# A fitted model's guesses

ML-r2SCAN predicts that Cu8MgAl2 (C2/m) has a spectral width of the indefinite-permittivity range of 0.000 eV.